Estimates, from a fitted model

For each compound: ML-estimated fundamental band gap [eV]; ML-estimated Debye temperature [K]; ML-estimated modulus of rigidity [GPa]; ML-estimated linear expansion coefficient [10⁻⁶/K]
LiRbMo0.92W0.08O4 (Cc) | 4.3 245 11.9 28.4
Cl3NiTl | 2.8 177 12.4 24.8
Al0.05Ga0.95As | 1.5 343 45.6 6.2
CsHoO8Te2 | 3.0 300 36.3 10.5
Cu2O4Rb2Ti | 2.7 263 20.0 19.0
LiO5RbSi2 | 7.2 455 33.2 14.4
Rb0.5Na0.5Ge2N3 | 3.3 518 75 7.7
InP0.4N0.6 | 0.68 333 45.0 4.6
CoLa2Se4 | 1.0 241 30.4 14.2
FeI2.5Cl0.5O9 | 2.4 259 19.9 20.7
Ca3P0.01As0.99N | 1.4 442 53 12.5
Y0.9Dy0.1VO4 | 3.7 464 52 4.7
Pb0.98Sn0.02S | 0.39 192 29.6 21.1
Fe3P8Se23 | 1.7 170 12.4 14.3
K1.75Rb0.25TeCl6 | 2.5 171 7.4 38.1
Mg0.6Zn0.4O | 5.3 690 99 11.4
CoInO3 | 1.5 467 84 9.3
BaBiFO2 | 3.4 221 24.5 15.1
Ce0.7Sm0.3O1.9 | 3.1 432 78 11.2
CsGdZn0.92Cd0.08S3 (Cmcm, no. 63) | 3.6 216 18.6 18.1
CrCuSe3Zn | 1.0 241 30.0 10.6
Ba2Mn0.8Ca0.2Ag1.86Se2O2 | 1.3 213 31.6 15.6
Se3N2O14 | 3.8 241 11.0 25.2
Na0.96Ag0.04PrTe2 (R-3m, no. 166) | 1.8 183 17.5 20.0